monoclinic Rb4Ba6Zr4Sn3S22 (space group No. 12) by ML-r²SCAN → predicted E_g 1.34 eV
triclinic K2NbCdInTe2Se3 (space group No. 2) by ML-r2SCAN+rVV10 → predicted E_g 1.11 eV
tetragonal La2MnIr3P4 (space group No. 115) by ML-r²SCAN → predicted E_g 0.00 eV
La2Zr2O7 (space group Cmc21) by ML-r²SCAN → predicted E_g 4.41 eV
trigonal Au2Cd3 (space group No. 164) by ML-r2SCAN+rVV10 → predicted E_g 0.00 eV
SrLaIrO6 (space group P-31c) by ML-r²SCAN → predicted E_g 0.00 eV
Nb11InS20 (space group I4/mmm) by ML-r2SCAN+rVV10 → predicted E_g 0.00 eV
orthorhombic ScFeB (space group No. 62) by ML-r²SCAN → predicted E_g 0.00 eV